Estimated by a model fitted to DFT

At the ML-estimated HSE06 level, the Au_Si-Au_Si pair in diamond cubic Si (space group Fd-3m) shows a binding energy evaluated at mid-gap of 1.57 eV.
According to ML-predicted HSE06, a vacancy of Si next to interstitial K in α-quartz SiO2 (space group P3221) has a neutral complex dissociation energy of 6.55 eV.
At the ML-HSE06 level, the C_P-N_P pair in zinc-blende GaP shows an energy released by the reaction C_P(-1) + N_P(0) → C_P–N_P(-1) of -0.04 eV.
According to ML-HSE06, the Br_O-Ca_Hf complex in polar orthorhombic HfO2 has a binding energy with pair and constituents neutral of 5.14 eV.